Q: What does ML-r²SCAN+rVV10 give for amorphous Si50Y27Hf23 oxynitride with 49% N (remark: a learned potential made the glass)?
A: The mean bond length is 2.040 Å.